Surrogate-model predictions

diamond cubic silicon, complex formed by a Zn substitutional and vanadium at an interstitial site | ML-HSE06 | pairing energy (Zn_Si^-1 + vanadium_i^+2 ⇌ (Zn_Si–vanadium_i)^+1, > 0 is attractive): 1.96 eV
Hf0.5Zr0.5O2 in hafnia's polar orthorhombic form, with Hf and Zr in alternate (001) planes, Lu on Hf's site next to interstitial O | estimated HSE06 | stabilization energy of the pair in Lu_Hf(-1) + O_i(-2) → Lu_Hf–O_i(-3): 0.06 eV
wurtzite GaN in P63mc, Cl_N-Fe_Ga pair | ML-predicted HSE06 | binding energy of the complex formed via Cl_N(+2) + Fe_Ga(-1) → Cl_N–Fe_Ga(+1): 1.66 eV
polar orthorhombic HfO2, Ca substituting for Hf directly beside Al at a site normally held by Hf | estimated HSE06 | binding energy (positive if they attract) (Al_Hf(0) + Ca_Hf(0) → Al_Hf–Ca_Hf(0)): 1.23 eV
CaF2 in Fm-3m, nearest-neighbor pair of a N_i interstitial and an extra, interstitial H atom | ML-estimated HSE06 | complex binding energy, H_i(-1) + N_i(-1) → H_i–N_i(-2): -0.29 eV
cubic In2O3, W on In's site next to W on In's site | ML-HSE06 | defect-pair binding energy for W_In(+3) + W_In(+3) + 2 e⁻ → W_In–W_In(+4): -0.97 eV
monoclinic ZrO2, nearest-neighbor pair of tantalum in place of one zirconium atom and a sulfur atom occupying an oxygen site | estimated HSE06 | neutral binding energy: 0.28 eV
SiGe, ordered as zinc blende (the real alloy is random), Be_Ge substitutional defect immediately neighbouring one N atom in an interstitial position | ML-HSE06 | neutral-state association energy: 1.65 eV
cubic BN, single C interstitial directly beside the Cr interstitial | ML-HSE06 | equilibrium binding energy at mid-gap: 2.54 eV
MgO in Fm-3m, substitutional Re on the Mg site with the Mn interstitial as its nearest neighbour | ML-predicted HSE06 | energy gain upon Re_Mg(+3) + Mn_i(+3) → Re_Mg–Mn_i(+6): -2.97 eV
rutile GeO2, Y-on-Ge substitution in the first coordination shell of Na occupying one Ge site | ML-estimated HSE06 | binding energy (positive if they attract) (Na_Ge(0) + Y_Ge(-1) → Na_Ge–Y_Ge(-1)): 1.01 eV
corundum (Al2O3), Ti replacing an Al atom next to a Cu atom at an interstitial site | ML-HSE06 | binding energy (positive if they attract) (Fermi level at the valence band's top): -1.2 eV
InGaZnO4 in P2/m, Si occupying one Zn site in the first coordination shell of the Fe_i defect, an ordered alloy | ML-HSE06 | reaction energy gain for Si_Zn(+2) + Fe_i(0) → Si_Zn–Fe_i(+2): 0.14 eV
wurtzite AlN, 1NN complex of Sc at a site normally held by Al with one P atom in place of a host Al atom | estimated HSE06 | complex binding energy, P_Al(+2) + Sc_Al(0) → P_Al–Sc_Al(+2): 0.13 eV
sinoite (Si2N2O), O_N-Si_i complex | ML-estimated HSE06 | defect-pair binding energy for O_N(+1) + Si_i(0) → O_N–Si_i(+1): 2.08 eV
2H-MoS2 in P63/mmc, Na interstitial and one Ga atom in place of a host Mo atom side by side | estimated HSE06 | fixed-charge binding energy (q = -1): 0.97 eV